Estimated by a model fitted to DFT

surrogate r2SCAN+rVV10 gives cubic Ge(110) covered by Cu3Au-type HfIr3(100) (remark: this method failed a lab check: work of separation) an interfacial work of separation of 4.41 J/m^2.
surrogate r2SCAN+rVV10 gives cubic ThO2(111) covered by hexagonal Nb3Se4(10-10) (remark: this method failed a lab check: work of separation) an interfacial work of separation of 0.99 J/m^2.
surrogate r2SCAN+rVV10 predicts that tetragonal MnAl(201) covered by hexagonal Re(10-10) has an interfacial work of separation of 4.17 J/m^2.
surrogate r2SCAN+rVV10 predicts that HfO2(010) (Pbca) covered by CaCu5-type YCo5(10-10) (remark: this method failed a lab check: work of separation) has an interfacial work of separation of 1.76 J/m^2.
surrogate r2SCAN+rVV10 gives NaCl-type HoN(100) covered by C54 RuAl2(001) an interfacial work of separation of 1.79 J/m^2.
surrogate r2SCAN+rVV10 predicts that Cr(110) on a TaSi2(10−11) substrate (remark: this method has passed no lab check, and failed one on pairs that react) has an interfacial work of separation of 4.27 J/m^2.
surrogate r2SCAN+rVV10 predicts that Im-3m Ta(110) on P63/mmc Os(10-10) has an interfacial work of separation of 6.61 J/m^2.
surrogate r2SCAN+rVV10 gives cubic BaF2(111) covered by cubic Co2MnSi(111) (remark: this method failed a lab check: work of separation) an interfacial work of separation of 0.73 J/m^2.
surrogate r2SCAN+rVV10 gives Fm-3m LaH2(110) on Pbam Ru5Si3(110) an interfacial work of separation of 2.73 J/m^2.
surrogate r2SCAN+rVV10 predicts that orthorhombic V6Si5(010) covered by hexagonal WC(10-10) has an interfacial work of separation of 4.28 J/m^2.
surrogate r2SCAN+rVV10 gives face-centered cubic Au(111) covered by tetragonal Y2BiO2(101) an interfacial work of separation of 1.28 J/m^2.
surrogate r2SCAN+rVV10 predicts that P21/c Ba2TiO4(10-1) on Pn-3m Cu2O(110) has an interfacial work of separation of 1.39 J/m^2.
surrogate r2SCAN+rVV10 gives double perovskite Ca3WO6(010) covered by cubic TiIr3(110) (remark: this method failed a lab check: work of separation) an interfacial work of separation of 2.4 J/m^2.
surrogate r2SCAN+rVV10 predicts that trigonal CaSb2O6(10-12) covered by orthorhombic MgGeN2(010) has an interfacial work of separation of 2.1 J/m^2.
surrogate r2SCAN+rVV10 predicts that hexagonal YB2(11-20) covered by orthorhombic ScGe2(021) has an interfacial work of separation of 2.48 J/m^2.
surrogate r2SCAN+rVV10 gives monoclinic Hf2Te(001) covered by CaF2-type NiSi2(111) an interfacial work of separation of 1.45 J/m^2.
surrogate r2SCAN+rVV10 predicts that cubic SrTiO3(100) covered by zircon-type TaBO4(110) has an interfacial work of separation of 1.43 J/m^2.
surrogate r2SCAN+rVV10 gives monoclinic In6S7(001) covered by rhombohedral Bi(0001) (remark: this method failed a lab check: work of separation) an interfacial work of separation of 0.31 J/m^2.
surrogate r2SCAN+rVV10 gives C54 RuAl2(111) covered by orthorhombic TaNi3(100) (remark: this method failed a lab check: work of separation) an interfacial work of separation of 3.68 J/m^2.
surrogate r2SCAN+rVV10 gives cubic C(110) covered by trigonal HfTe2(0001) (remark: this method failed a lab check: work of separation) an interfacial work of separation of 0.51 J/m^2.
surrogate r2SCAN+rVV10 predicts that cubic NaBr(110) covered by hexagonal NbSe2(0001) (remark: this method failed a lab check: work of separation) has an interfacial work of separation of 0.24 J/m^2.
surrogate r2SCAN+rVV10 gives Au(111) on an YSi(010) substrate (remark: this method has passed no lab check, and failed one on pairs that react) an interfacial work of separation of 2.52 J/m^2.
surrogate r2SCAN+rVV10 gives Fm-3m ScSe(100) on Pnma Ba3GeO(010) (remark: this method failed a lab check: work of separation) an interfacial work of separation of 0.83 J/m^2.
surrogate r2SCAN+rVV10 predicts that I41/a CaZnF4(001) on P213 RuGe(100) has an interfacial work of separation of 0.59 J/m^2.